Learned estimates of DFT results for possibly hypothetical materials (not first-principles results):

Calculations on orthorhombic Al5RhRuCa [Imm2, orthorhombic] with ML-r2SCAN meta-GGA yield a 700–1350 nm absorption cross section per volume of a sphere in water in the small-particle limit of 5.00 μm²/μm³.

With ML-r2SCAN meta-GGA, we obtain for IrTaN [P4/nmm] a 700–1350 nm absorption cross section per volume of a sphere in water in the small-particle limit of 5.02 μm²/μm³.

With ML-r2SCAN meta-GGA, we obtain for cubic PdHf3Sr [Pm-3m, cubic] a 700–1350 nm absorption cross section per volume of a sphere in water in the small-particle limit of 5.35 μm²/μm³.

With ML-r2SCAN meta-GGA, we obtain for cubic HgBa [P213, cubic] a 700–1350 nm absorption cross section per volume of a sphere in water in the small-particle limit of 6.41 μm²/μm³.

With ML-r2SCAN meta-GGA, we obtain for tetragonal Sr5VNi3Ge4Pb [P4/mmm, tetragonal] a 700–1350 nm absorption cross section per volume of a sphere in water in the small-particle limit of 6.50 μm²/μm³.

With ML-r2SCAN meta-GGA, we obtain for tetragonal Ir4Sr2Ge3As [P-4m2, tetragonal] a 700–1350 nm absorption cross section per volume of a sphere in water in the small-particle limit of 5.09 μm²/μm³.

Calculations on monoclinic W4Mo12V10Ti3 [C2/m, monoclinic] with ML-r2SCAN meta-GGA yield a 700–1350 nm absorption cross section per volume of a sphere in water in the small-particle limit of 3.88 μm²/μm³.

Calculations on BaCaZn [P4/nmm] with ML-r2SCAN+rVV10 yield a 700–1350 nm absorption cross section per volume of a sphere in water in the small-particle limit of 6.63 μm²/μm³.

Calculations on Mn7AlZn3FeAg12 [P4/mmm] with ML-r2SCAN meta-GGA yield a 700–1350 nm absorption cross section per volume of a sphere in water in the small-particle limit of 4.31 μm²/μm³.

Calculations on tetragonal AlTi2MgLa [I-4m2, tetragonal] with ML-r2SCAN meta-GGA yield a 700–1350 nm absorption cross section per volume of a sphere in water in the small-particle limit of 4.36 μm²/μm³.

Calculations on monoclinic Al4As4Ir2Au [P21/c, monoclinic] with ML-r2SCAN meta-GGA yield a 700–1350 nm absorption cross section per volume of a sphere in water in the small-particle limit of 5.73 μm²/μm³.

Calculations on orthorhombic CoGaTa [Fmmm, orthorhombic] with ML-r2SCAN meta-GGA yield a 700–1350 nm absorption cross section per volume of a sphere in water in the small-particle limit of 4.00 μm²/μm³.

Calculations on trigonal MoCo9Nb2Ta4Y6 [P-3m1, trigonal] with ML-r2SCAN meta-GGA yield a 700–1350 nm absorption cross section per volume of a sphere in water in the small-particle limit of 4.21 μm²/μm³.

With ML-r2SCAN meta-GGA, we obtain for monoclinic Mo9Sn4Mn3 [C2/c, monoclinic] a 700–1350 nm absorption cross section per volume of a sphere in water in the small-particle limit of 3.69 μm²/μm³.

With ML-r2SCAN meta-GGA, we obtain for tetragonal In3Pt12V [P4/mmm, tetragonal] a 700–1350 nm absorption cross section per volume of a sphere in water in the small-particle limit of 3.06 μm²/μm³.

With ML-r2SCAN meta-GGA, we obtain for trigonal In6RhCa2 [P-3m1, trigonal] a 700–1350 nm absorption cross section per volume of a sphere in water in the small-particle limit of 3.71 μm²/μm³.

Calculations on tetragonal Sn4Ga3AuSr2 [P-4m2, tetragonal] with ML-r2SCAN meta-GGA yield a 700–1350 nm absorption cross section per volume of a sphere in water in the small-particle limit of 4.49 μm²/μm³.

With ML-r2SCAN meta-GGA, we obtain for cubic In2Ba6N [Fm-3m, cubic] a 700–1350 nm absorption cross section per volume of a sphere in water in the small-particle limit of 9.0 μm²/μm³.

With ML-r2SCAN meta-GGA, we obtain for Cu6As5Al [Cmmm] a 700–1350 nm absorption cross section per volume of a sphere in water in the small-particle limit of 3.28 μm²/μm³.

Calculations on Y2AgSc3Rh4 [P-4m2] with ML-r2SCAN meta-GGA yield a 700–1350 nm absorption cross section per volume of a sphere in water in the small-particle limit of 5.47 μm²/μm³.

With ML-r2SCAN meta-GGA, we obtain for tetragonal Ru2Zn4Al5Nb3Mn6 [P4/mmm, tetragonal] a 700–1350 nm absorption cross section per volume of a sphere in water in the small-particle limit of 4.35 μm²/μm³.

With ML-r2SCAN meta-GGA, we obtain for Sr5Ta4Zn [P4/mmm] a 700–1350 nm absorption cross section per volume of a sphere in water in the small-particle limit of 6.96 μm²/μm³.

With ML-r2SCAN meta-GGA, we obtain for LaCuAgSi2 [I-4m2] a 700–1350 nm absorption cross section per volume of a sphere in water in the small-particle limit of 7.01 μm²/μm³.

Calculations on orthorhombic RhSc2Ge [Amm2, orthorhombic] with ML-r2SCAN meta-GGA yield a 700–1350 nm absorption cross section per volume of a sphere in water in the small-particle limit of 4.71 μm²/μm³.

Calculations on AgTi2Se6 [C2/m] with ML-r2SCAN+rVV10 yield a 700–1350 nm absorption cross section per volume of a sphere in water in the small-particle limit of 6.27 μm²/μm³.

Calculations on tetragonal RhCa2Ge2 [P4/mbm, tetragonal] with ML-r2SCAN meta-GGA yield a 700–1350 nm absorption cross section per volume of a sphere in water in the small-particle limit of 5.62 μm²/μm³.

Calculations on monoclinic AlAu2Ni5 [Cm, monoclinic] with ML-r2SCAN meta-GGA yield a 700–1350 nm absorption cross section per volume of a sphere in water in the small-particle limit of 4.05 μm²/μm³.

Calculations on CaRhSb2 [P4/nmm] with ML-r2SCAN+rVV10 yield a 700–1350 nm absorption cross section per volume of a sphere in water in the small-particle limit of 4.58 μm²/μm³.

With ML-r2SCAN meta-GGA, we obtain for tetragonal Pd2ThP2 [P4/nmm, tetragonal] a 700–1350 nm absorption cross section per volume of a sphere in water in the small-particle limit of 6.50 μm²/μm³.

With ML-r2SCAN meta-GGA, we obtain for orthorhombic BaMgMnSi2Ni4Rh2 [Immm, orthorhombic] a 700–1350 nm absorption cross section per volume of a sphere in water in the small-particle limit of 4.56 μm²/μm³.

Calculations on monoclinic PtLa2C2 [C2/c, monoclinic] with ML-r2SCAN meta-GGA yield a 700–1350 nm absorption cross section per volume of a sphere in water in the small-particle limit of 7.85 μm²/μm³.

Calculations on monoclinic S2NiAu6 [C2/m, monoclinic] with ML-r2SCAN meta-GGA yield a 700–1350 nm absorption cross section per volume of a sphere in water in the small-particle limit of 5.45 μm²/μm³.